Rough figures, taken from calculations and perturbed at random

With approximate HSE06, we obtain for Ta on the Hf sublattice and Ca at a site normally held by Hf on neighbouring sites in monoclinic HfO2 (remark: the host may rearrange around Ca_Hf–Ta_Hf(+1)) a +1/-1 ionization level above the VBM of 0.96 eV.

With approximate HSE06, we obtain for a Ti_Al substitution beside Ge in place of one Al atom in wurtzite AlN a ε(+1/-1) above the valence band maximum of 4.16 eV.

With approximate HSE06, we obtain for a complex of Fe at a Ga site and S replacing an O atom in β-Ga2O3 (remark: Fe_Ga–S_O(+4) may not be converged) a +4/+2 thermodynamic level (from VBM) of 0.98 eV.

Calculations on a nearest-neighbor pair of substitutional Mn on the Ga sublattice and substitutional Ge on the Ga sublattice in wurtzite GaN with approximate HSE06 yield a ε(+2/+1) − E_V of 0.46 eV.

Calculations on Si on N's site next to interstitial H in β-Si3N4 with approximate HSE06 yield a transition level above valence band (0/-2) of 4 eV.

Calculations on the V_O-V_O complex in alpha-Al2O3 with approximate HSE06 (remark: v_O–v_O(-4) may not be converged; the host may rearrange around v_O–v_O(-4)) yield a -2/-4 thermodynamic level (from VBM) of 7.74 eV.

With approximate HSE06, we obtain for one C atom in an interstitial position paired with the F interstitial at nearest-neighbour distance in 4H-SiC (remark: the host may rearrange around C_i–F_i(+1); the host may rearrange around C_i–F_i(0)) a ε(+1/0) referenced to the valence band edge of 1.71 eV.

Calculations on As on Si's site next to Ga on Si's site in α-quartz SiO2 in P3221 with approximate HSE06 yield a transition level above valence band (0/-2) of 5.51 eV.